Machine-learning estimates, not calculations

## α-aluminium oxide, Ca–Sr complex (Ca(Al)–Sr(Al))
ML-HSE results
complex binding energy for (Ca(Al)–Sr(Al))^{1+} from Ca(Al)^{0} + Sr(Al)^{1+} (positive if bound): 1 eV

## alpha-quartz SiO2 (space group P3221), Hf on Si's site next to interstitial Fe
ML-HSE results
remark: shallow levels aren't counted
(0/1+) charge transition level above the VBM: 4.14 eV

## InGaZnO4 (space group P2/m), Al on Zn's site next to P on O's site, an ordered alloy
estimated HSE results
complex binding energy for neutral defects (positive if bound): 1.46 eV

## cubic gallium(III) arsenide, Se–W complex (Se(As)–W(Ga))
ML-estimated HSE results
complex binding energy for (Se(As)–W(Ga))^{2+} from Se(As)^{1+} + W(Ga)^{1+} (positive if bound): -0.07 eV

## 4H-carborundum (space group P6_3mc), B–N complex (B(Si)–N(i))
ML-predicted HSE results
complex binding energy for neutral defects (positive if bound): 2.94 eV

## zircon-type hafnium orthosilicate, Be–Na complex (Be(i)–Na(i))
estimated HSE results
complex binding energy for (Be(i)–Na(i))^{1-} from Be(i)^{0} + Na(i)^{1-} (positive if bound): 1.07 eV

## periclase (magnesia), In–Mg complex (In(Mg)–Mg(i))
estimated HSE results
complex binding energy for neutral defects (positive if bound): 1.02 eV

## zinc-blende indium(III) phosphide (space group F-43m), Ti(i) diffusion, 3+ charge state
ML-r²SCAN results
migration barrier: 1.61 eV

## monoclinic zirconium oxide (space group P2_1/c), Ca–Cu complex (Ca(Zr)–Cu(i))
ML-HSE results
remark: shallow levels aren't counted
(3-/1-) charge transition level above the VBM: 4.93 eV

## zinc-blende Si0.5Ge0.5 (space group F-43m), vacancy–Cu complex (V(Si)–Cu(i)), an ordered alloy
ML-HSE results
remark: shallow levels aren't counted
(2-/1-) charge transition level below the CBM: 0.3 eV

## wurtzite GaN (space group P63mc), Te on N's site next to interstitial Cu
surrogate HSE results
remark: shallow levels aren't counted
(2+/3+) charge transition level above the VBM: 0.06 eV

## 2H-tungsten(IV) selenide (space group P6_3/mmc), Nb–Si complex (Nb(W)–Si(W))
ML-estimated HSE results
complex binding energy for (Nb(W)–Si(W))^{0} from Nb(W)^{1-} + Si(W)^{0} + h⁺ (positive if bound): 0.07 eV

## cuprite dicopper oxide (space group Pn-3m), N(i) diffusion, 1- charge state
estimated r²SCAN results
migration barrier: 0.95 eV

## cubic BAs (space group F-43m), Ti on B's site next to a vacancy of B
ML-predicted HSE results
remark: shallow levels aren't counted
(0/1+) charge transition level below the CBM: 1.69 eV

## monoclinic hafnium dioxide (space group P2_1/c), B–C complex (B(Hf)–C(O))
ML-estimated HSE results
complex binding energy for E_F = E_v + E_g/2 (positive if bound): 4.13 eV

## cubic Y2O3 (space group Ia-3), interstitial N next to interstitial Na
estimated HSE results
remark: shallow levels aren't counted
(2-/1-) charge transition level above the VBM: 4.07 eV

## TiO2 (space group I41/amd), Mo migration by the vacancy mechanism, anatase, on Ti's site, paired with a vacancy of Ti, charge -2
ML-estimated r²SCAN results
migration barrier: 2.66 eV

## hexagonal boron nitride, Al–In complex (Al(B)–In(B))
surrogate HSE results
remark: shallow levels aren't counted
(1-/0) charge transition level below the CBM: 0.9 eV

## bixbyite indium sesquioxide (space group Ia-3), Ga–Ni complex (Ga(In)–Ni(i))
estimated HSE results
complex binding energy for Fermi level at the host's own trapped hole's level (positive if bound): 0.28 eV

## ordered Hf0.5Zr0.5O2 (space group Pc), Se–W complex (Se(O)–W(Zr)), an ordered alloy
ML-predicted HSE results
complex binding energy for (Se(O)–W(Zr))^{2-} from Se(O)^{0} + W(Zr)^{2-} (positive if bound): 1.07 eV

## CdTe (space group F-43m), Nb migration by the interstitial mechanism, zinc-blende, charge +2
estimated HSE results
migration barrier: 1.21 eV

## beta-Si3N4 (space group P63/m), Ga on Si's site next to Te on N's site
ML-estimated HSE results
remark: shallow levels aren't counted
(1+/2+) charge transition level above the VBM: 0.53 eV

## wurtzite aluminium nitride, Sn–Fe complex (Sn(Al)–Fe(i))
surrogate HSE results
complex binding energy for n-type limit, E_F = E_c (positive if bound): 0.75 eV

## cubic scandium(III) oxide, Al–Cl complex (Al(Sc)–Cl(O))
ML-predicted HSE results
complex binding energy for n-type limit, E_F = E_c (positive if bound): 0.96 eV

## 2H-molybdenum(IV) sulfide, N–Te complex (N(S)–Te(S))
ML-HSE results
complex binding energy for (N(S)–Te(S))^{0} from N(S)^{0} + Te(S)^{0} (positive if bound): 0.2 eV

## rock-salt titanium mononitride (space group Fm-3m), vacancy-assisted diffusion of substitutional Al on N sites
surrogate r²SCAN results
migration barrier: 4.01 eV

## ceria (ceric oxide), manganese dopant on a cerium site complexed with a fluorine dopant on an oxygen site
surrogate HSE results
remark: shallow levels aren't counted
(1+/2+) charge transition level below the CBM: 2.47 eV

## rutile stannic oxide, In–La complex (In(Sn)–La(Sn))
estimated HSE results
complex binding energy for (In(Sn)–La(Sn))^{0} from In(Sn)^{0} + La(Sn)^{0} (positive if bound): 0.77 eV

## diamond-cubic germanium (space group Fd-3m), vacancy-assisted diffusion of substitutional Pd on Ge sites, 1- charge state
estimated HSE results
migration barrier: 0.8 eV

## diamond cubic elemental silicon (space group Fd-3m), Al–Au complex (Al(Si)–Au(Si))
ML-predicted HSE results
complex binding energy for (Al(Si)–Au(Si))^{1+} from Al(Si)^{1-} + Au(Si)^{1+} + h⁺ (positive if bound): 1.27 eV

## zircon (ZrSiO4), Mn–Ti complex (Mn(Si)–Ti(Zr))
ML-estimated HSE results
remark: shallow levels aren't counted
(1+/2+) charge transition level above the VBM: 0.61 eV

## GeO2 (space group P42/mnm), Sb migration by the interstitial mechanism, rutile, charge +5
ML-estimated HSE results
migration barrier: 2.05 eV